Estimates for ideal, clean interfaces

Fd-3m LuIr2(111) on C2/c Al2Ge2O7(110) was studied in estimated r2SCAN+rVV10 (remark: this method failed a lab check: work of separation), where its work of separation equals 3.04 J/m².